The tabulated ML-estimated effective mass of K2NiAgF5 is 0.72 m_e.